Machine-learning estimates, not calculations

| Formula | Functional | Ideal work of separation (W_sep) [J m-2] |
|---|---|---|
| HgCdTe2(100) [zincblende (110)] deposited on NaF(100) | surrogate r2SCAN+rVV10 | 0.2 |
| RuS2(100) deposited on KNiF3(100) | surrogate r2SCAN+rVV10 | 0.8 |